Surrogate-model predictions

P63/mcm Hf5Al3N(0001) on I4/mmm Y2BiO2(101) by ML-r²SCAN+rVV10 → W_sep 2.48 J m⁻²
Sb2Te(0001) [P-3m1] deposited on YNi2(111) [Fd-3m] by ML-r²SCAN+rVV10 → W_sep 2.58 J m⁻²
PdGe(101) [Pnma] deposited on La2SiO5(010) [P2_1/c] by ML-r²SCAN+rVV10 (remark: this method failed a lab check: work of separation) → W_sep 0.96 J m⁻²
Mn2Au(001) [I4/mmm] deposited on Pr2O2Se(01-11) [P-3m1] by ML-r²SCAN+rVV10 (remark: this method failed a lab check: work of separation) → W_sep 1.39 J m⁻²
Nb5B6(010) [Cmmm] deposited on NaRhO2(0001) [R-3m] by ML-r²SCAN+rVV10 (remark: this method failed a lab check: work of separation) → W_sep 0.74 J m⁻²
Y2BiO2(101) [I4/mmm] deposited on TaN(10-10) [P-6m2] by ML-r²SCAN+rVV10 → W_sep 1.09 J m⁻²
CaNb2O6(100) [Pbcn] deposited on As2Te3(001) [C2/m] by ML-r²SCAN+rVV10 → W_sep 0.37 J m⁻²
Co2MnSi(111) [Fm-3m] deposited on YGe3(010) [Cmcm] by ML-r²SCAN+rVV10 → W_sep 3.88 J m⁻²
VTc(100) [Pm-3m] deposited on CsF(100) [Fm-3m] by ML-r²SCAN+rVV10 (remark: this method failed a lab check: work of separation) → W_sep 0.74 J m⁻²
PdCoO2(01-12) [R-3m] deposited on Ru(0001) [P6_3/mmc] by ML-r²SCAN+rVV10 → W_sep 3.05 J m⁻²
KBr(110) [Fm-3m] deposited on BeO(11-20) [P6_3mc] by ML-r²SCAN+rVV10 → W_sep 0.35 J m⁻²
Mg(0001) [P6_3/mmc] deposited on Er2O2Se(0001) [P-3m1] by ML-r²SCAN+rVV10 (remark: this method failed a lab check: work of separation) → W_sep 1.04 J m⁻²
CuSe2(010) [Pnnm] deposited on Sr3GeO(010) [Pnma] by ML-r²SCAN+rVV10 (remark: this method failed a lab check: work of separation) → W_sep 1.67 J m⁻²
Au(100) [Fm-3m] deposited on Ti3Al(0001) [P6_3/mmc] by ML-r²SCAN+rVV10 → W_sep 3.96 J m⁻²
Nb(100) [Im-3m] deposited on TaN(11-20) [P-62m] by ML-r²SCAN+rVV10 → W_sep 3.9 J m⁻²
YB12(100) [Fm-3m] deposited on RuO2(100) [P4_2/mnm] by ML-r²SCAN+rVV10 → W_sep 3.66 J m⁻²